{"formula": "MoFeLiO₆", "sg": "P-31c", "xc": "ML-HSE", "estimated band gap [eV]": 2.24}
{"formula": "Sc4In3ReC2O10", "sg": "P-1", "xc": "ML-r²SCAN", "remark": "without LO-TO splitting", "highest zone-center phonon [cm⁻¹]": 1092}
{"formula": "NiAl (110)/lithium niobate-type LiTaO₃ (11−20) interface", "xc": "ML-r2SCAN+rVV10 with HSE06 band edges", "electron barrier [eV]": 1.14}
{"formula": "Si-Mg-O glass (cation ratio Si:Mg = 84:16)", "xc": "an ML model of a learned potential", "density [g/cm³]": 2.27}